{"compound": "rhombohedral Sr2MoCl2O5", "space_group": "R-3m, No. 166", "method": "ML-r²SCAN+rVV10", "effective mass of holes [m₀]": 2.78}
{"compound": "tetragonal Pt3Ga", "space_group": "I4/mcm, No. 140", "system": "(110) face", "method": "ML-r2SCAN", "work function Φ [eV]": 4.99}
{"compound": "monoclinic YGaSe3", "space_group": "Pm, No. 6", "method": "ML-r2SCAN", "isotopically pure average lattice thermal conductivity at room temperature (r2SCAN, BTE) [W/mK]": 2.36}
{"compound": "tetragonal MgHgSe2", "space_group": "P-4m2, No. 115", "system": "La(Hg) center", "method": "ML-HSE06", "remark": "further charges may be stable", "(+1/0) defect level above the top of the valence band [eV]": 1.53}
{"compound": "orthorhombic SrCa3La2In2", "space_group": "Pmmn, No. 59", "method": "ML-r2SCAN", "estimated E_g [eV]": 0.00}
{"compound": "1L PbI2 in contact with In(001)", "method": "ML-r²SCAN+rVV10 with HSE06 band edges", "remark": "this method failed a lab check", "E_c − E_F at the interface [eV]": -0.20}
{"compound": "tetragonal Fe2PdAl3", "space_group": "P4/mmm, No. 123", "system": "(001) face", "method": "ML-r2SCAN", "work function Φ [eV]": 4.39}
{"compound": "amorphous Si0.75Ti0.25OxNy (N/(N+O) = 0.29)", "method": "an ML model of a learned potential", "mass density [g/cm³]": 2.81}
{"compound": "Ti2Co2Au", "space_group": "P4/mbm", "method": "ML-r2SCAN", "shear modulus [GPa]": 77}
{"compound": "monoclinic Cs24Ga2Sb", "space_group": "Pm, No. 6", "method": "ML-PBEsol", "B_0 [GPa]": 8.0}
{"compound": "Sc3In on AlGaN2(000-1)", "method": "ML-r2SCAN", "interfacial energy [J/m²]": -2.31}
{"compound": "tetragonal MgCdSe2", "space_group": "P-4m2, No. 115", "system": "at 300 K", "method": "ML-r2SCAN", "lattice thermal conductivity κ_l in the absence of isotopic disorder [W/mK]": 7.8}
{"compound": "hexagonal ZnNi5", "space_group": "P6/mmm, No. 191", "system": "(30-31) face", "method": "ML-r2SCAN", "E_surf [J/m²]": 2.08}
{"compound": "W3O", "space_group": "Pmna", "system": "(101) surface", "method": "ML-r2SCAN", "work function Φ [eV]": 4.59}
{"compound": "tetragonal La3ZrIn12", "space_group": "P4/mmm, No. 123", "system": "(102) face", "method": "ML-r2SCAN", "E_surf [J/m²]": 0.78}
{"compound": "Ti5BeN6", "space_group": "C2/m", "system": "(10-1) surface", "method": "an ML model of the study of adsorption in HSE06 (starting from r²SCAN's structures)", "HSE06 ΔE_ads(H) [eV]": -0.01}
{"compound": "amorphous Zr25Te75", "method": "ML-r²SCAN with HSE06's shift", "remark": "a learned potential made the glass; this method failed a lab check", "estimated Tauc band gap [eV]": 0.99}
{"compound": "amorphous Hf0.88Na0.12O1.82", "method": "ML-r²SCAN+rVV10", "remark": "a learned potential made the glass", "mass density [g/cm³]": 8.95}
{"compound": "face-centered cubic palladium", "system": "dilute Ag dopant", "method": "ML-r2SCAN", "ΔH_sol (elemental solute reference) [eV]": -0.01}
{"compound": "Zn0.5625Cd0.4375S0.6875Se0.3125/GaAs0.375P0.625 on GaAs(001)", "method": "ML-HSE06 + spin-orbit coupling", "remark": "this method failed a lab check", "CBM of GaAs0.375P0.625 relative to Zn0.5625Cd0.4375S0.6875Se0.3125 [eV]": 0.46}
{"compound": "SiO2/HfO2 (amorphous, oxide dipole layer with Mo/Ta = 50/50)", "method": "ML-r2SCAN", "remark": "a learned potential made the glass; this method failed a lab check; the HfO2 is largely crystalline", "gate threshold voltage shift [V]": -0.286}
{"compound": "GaZr on top of a-ZrO2", "method": "ML-r2SCAN", "remark": "a learned potential made the glass", "unrelaxed work of separation [J/m²]": 2.73}
{"compound": "monoclinic KCa2GaGe2Sb2", "space_group": "P2_1/m, No. 11", "method": "ML-r²SCAN+rVV10", "formation energy [eV/atom]": -0.62}
{"compound": "Cu3Sn(100) (Pmmn) deposited on Ba2OTe(001) (P4/nmm), lattice match 2", "method": "ML-r²SCAN+rVV10", "remark": "this method failed a lab check", "ideal work of separation [J/m²]": 0.56}
{"compound": "monoclinic LuNiF5", "space_group": "C2/c, No. 15", "system": "(010) face", "method": "ML-r2SCAN", "E_ads(H) from r2SCAN [eV]": 0.58}
{"compound": "CdZnS2", "space_group": "Pmc21", "system": "F on S's site", "method": "ML-HSE06", "remark": "further charges may be stable", "acceptor ionization energy (0/−1) [eV]": 2.31}
{"compound": "CsAuSiS3", "space_group": "P42/mcm", "system": "(100) surface", "method": "ML-r²SCAN+rVV10", "valence band maximum below the vacuum level [eV]": 5.20}
{"compound": "amorphous S33Te67", "method": "ML-r²SCAN with HSE06's shift", "remark": "a learned potential made the glass; this method failed a lab check", "estimated Tauc band gap [eV]": 0.57}
{"compound": "BaMn2UO6", "space_group": "R3", "method": "ML-r²SCAN+U", "B_0 [GPa]": 110}
{"compound": "V(110) on VN(001) (rock salt structure)", "method": "ML-r²SCAN+rVV10", "remark": "this method failed a lab check", "ideal work of separation [J/m²]": 3.66}
{"compound": "hexagonal CoPbBi", "space_group": "P-62m, No. 189", "method": "ML-r2SCAN", "shear modulus [GPa]": 18.6}
{"compound": "R3m NiS(02-21) on Pm-3m SrTiO3(110)", "method": "ML-r²SCAN+rVV10 with HSE06 band edges", "remark": "this method failed a lab check", "E_c − E_F at the interface [eV]": 0.57}